None of the values below was calculated or measured; each is a machine-learned estimate of what the named method would yield. Some random noise has been added.

Our ML-predicted HSE06 estimate of the binding energy of the added interstitial for an interstitial Al atom added to a vacancy whose nearest neighbours include one In in germanium (remark: all defects neutral) is 4.37 eV.
For Sr(001) bonded to CrB-type YSi(010) with 2.7e14 O atoms per square centimetre in between (remark: not checked against measurements), the ML-predicted r2SCAN work of separation (relaxed, with the impurity staying on whichever surface gives the lower energy) is about 0.9 J/m2.
Within ML-predicted HSE06, the defect-pair binding energy (all species neutral, positive for attraction) for an interstitial Al atom with one Hf atom in an interstitial position as its nearest neighbour in germanium comes to about 1.5 eV.
Method: ML-predicted r2SCAN; property: interfacial segregation energy; structure: Zn substituting for Si placed at the PdSi-on-Si(110) interface (remark: an idealized interface); value: about -1.7 eV.
If ML-predicted HSE06 is used for the vacancy-centred BeIn3V cluster in silicon (remark: all defects neutral), the resulting total vacancy-dopant binding energy is 6.8 eV.
ML-predicted HSE06 binding energy for interstitial Zn with the Ni interstitial as its nearest neighbour in bulk 2H-MoS2 (remark: all defects neutral): 0.6 eV.
The value we adopt for the ML-predicted HSE06 pair binding energy of the nearest-neighbour pair of substitutional Sb on the O site and the Bi-on-O substitution in SrTiO3 (I4/mcm) (remark: all defects neutral) is about 1.5 eV.
Estimated neutral complex binding energy for an interstitial Cu atom and the Ta_i defect in adjacent positions in the germanium lattice (ML-predicted HSE06): about 1.0 eV.
The association energy (energy released on pairing, with all species neutral) that ML-predicted HSE06 assigns to the first-neighbour pair formed by Cd on a host lattice site and an interstitial Ta atom in silicon is 1.85 eV.
